Estimated by a model fitted to DFT

wurtzite GaN (P63mc), Mn substituting for Ga as a nearest neighbour of La occupying one Ga site / ML-HSE06 (remark: shallow levels aren't counted) / transition level above valence band (0/-1): 1.84 eV
m-HfO2, P at a Hf site next to Si replacing a Hf atom / ML-HSE06 (remark: shallow levels aren't counted) / -4/-5 charge-state transition energy above the VBM: 5.52 eV
wurtzite ZnO, V_Zn defect adjacent to substitutional Fe on the Zn site / surrogate HSE06 (remark: shallow levels aren't counted) / (0/-1) level measured from the valence band maximum: 1.05 eV
α-Al2O3, Mn occupying one Al site next to Te occupying one O site / surrogate HSE06 (remark: shallow levels aren't counted) / transition level above valence band (+2/+1): 1.82 eV
quartz (SiO2) (P3221), Sr incorporated on the Si sublattice next to interstitial vanadium / surrogate hybrid DFT (HSE06) (remark: shallow levels aren't counted) / transition level above valence band (0/-1): 3.93 eV
HfZrO4 (Pc), complex of the Ti-on-Zr substitution and one H atom in an interstitial position at nearest-neighbour separation, an ordered alloy / ML-estimated HSE06 (remark: shallow levels aren't counted) / +1/0 thermodynamic level (from VBM): 3.48 eV
beta-Ga2O3, nearest-neighbor pair of Ca at a Ga site and a Ba_Ga substitution / ML-HSE06 (remark: shallow levels aren't counted) / 0/-1 charge-state transition energy above the VBM: 1.43 eV